Compound	Symmetry	Functional	Shear modulus [GPa]
CaCoMnSi$_2$	I-4m2	ML-r2SCAN	73
ZnCoGe2O6	P-1	ML-r²SCAN+U	53
AgCuSnInS$_4$	I-4	ML-r²SCAN+rVV10	13
ZnPtTa2O8	P2	ML-r²SCAN+rVV10	76
NbPF$_6$	Fm-3m	ML-r2SCAN	13
Ba$_3$Zn$_2$Al$_4$	P-6m2	ML-r2SCAN	21
Sc$_2$RuAuC	P4/mmm	ML-r2SCAN	75
barium metavanadate (BaV$_2$O$_6$)	C222	ML-r²SCAN+rVV10	24
VRh$_2$Pt	Amm2	ML-PBEsol	134
PuPO	Cmcm	ML-r2SCAN	53
BiAlSe	Pnma	ML-r²SCAN+rVV10	16
Zr$_2$Pd$_4$Si$_3$P	P-4m2	ML-r2SCAN	52
Cu$_5$ZnGa$_2$	Pmm2	ML-r2SCAN	46
Ca$_2$Pd$_3$ZnGe$_4$	P-4m2	ML-r2SCAN	25
Mn4NiIr2Pd	I-4m2	ML-r2SCAN	90
Sc8Ti7N14	P-1	ML-r2SCAN	176
AgCuAl$_7$O$_{14}$H$_5$	R3m	ML-r2SCAN	78
Y$_5$CrTe$_5$Ir$_2$	I4/mmm	ML-r²SCAN+rVV10	37
Ag$_2$AsPSe$_4$	P1	ML-r²SCAN+rVV10	10
V$_4$RhGa$_2$	R-3m	ML-r2SCAN	73
Cd$_4$Te$_3$S	R3m	ML-r2SCAN	14
SnRhGa	P4/nmm	ML-r2SCAN	33
In2SnS	I-42d	ML-r²SCAN+rVV10	18
Sc$_4$TiGe$_5$	P4/mmm	ML-r2SCAN	41
Mg4Cd2SeTe5	C2/c	ML-r2SCAN	13
AuCoSi	Pnma	ML-r2SCAN	56
Zr$_2$Ni$_2$Bi	P4/mbm	ML-r2SCAN	59
La3Sn2S2	I4/mmm	ML-r2SCAN	35
La$_3$VCd$_2$In$_3$Fe$_3$O$_{18}$	P-1	ML-r²SCAN+U	60
Pu3NpMn8Ge8	I41/amd	ML-r2SCAN	55
YBi$_2$RuO$_8$	Cmmm	ML-r2SCAN	62
Na$_2$Sc$_2$AlZnBS$_8$	C2	ML-r²SCAN+rVV10	22